# Neural-network predictions for possibly hypothetical materials (not simulated directly)

Fm-3m NaCl(100)/R-3m Ba3Sb2O8(01-12) interface by ML-r²SCAN+rVV10 with HSE06 band edges => valence band offset (NaCl relative to Ba3Sb2O8) -0.18 eV
P42/mnm TiO2(100)/I-42d CuInTe2(110) interface by ML-r²SCAN+rVV10 with HSE06 band edges => valence band offset (TiO2 relative to CuInTe2) -2.83 eV
Pnma CaSnO3(001) on Pm-3m BaSnO3(100), fit 2 by ML-r²SCAN+rVV10 with HSE06 band edges => valence band offset (CaSnO3 relative to BaSnO3) -0.20 eV
Pca21 Bi2MoO6(120)/F-43m InSb(110) interface by ML-r²SCAN+rVV10 with HSE06 band edges => valence band offset (Bi2MoO6 relative to InSb) -2.82 eV
P-3m1 La2O3(0001) on R-3m Ba2NF(10-14), fit 3 by ML-r²SCAN+rVV10 with HSE06 band edges => valence band offset (La2O3 relative to Ba2NF) -2.47 eV
R-3m CaCN2(11-20)/I-42d CuGaS2(110) interface by ML-r²SCAN+rVV10 with HSE06 band edges => valence band offset (CaCN2 relative to CuGaS2) -1.50 eV
P42/mnm TiO2(101)/Fd-3m MgAl2O4(100) interface by ML-r²SCAN+rVV10 with HSE06 band edges => valence band offset (TiO2 relative to MgAl2O4) 1.45 eV
I4/mmm Ba2HfS4(001)/P41212 SiO2(001) interface by ML-r²SCAN+rVV10 with HSE06 band edges => valence band offset (Ba2HfS4 relative to SiO2) 2.43 eV
P63/mmc InGaO3(11-20)/R-3m CaCN2(11-20) interface by ML-r²SCAN+rVV10 with HSE06 band edges => valence band offset (InGaO3 relative to CaCN2) -1.36 eV
Pm-3m KTaO3(110) on Pna21 MgSiN2(010) by ML-r²SCAN+rVV10 with HSE06 band edges => valence band offset (KTaO3 relative to MgSiN2) -1.76 eV
Fm-3m Mg2Ge(111)/F-43m AlP(110) interface, fit 2 by ML-r²SCAN+rVV10 with HSE06 band edges => valence band offset (Mg2Ge relative to AlP) 1.40 eV
I4/mcm Ba3SiO5(001) on Fm-3m GeTe(110) by ML-r²SCAN+rVV10 with HSE06 band edges => valence band offset (Ba3SiO5 relative to GeTe) -1.61 eV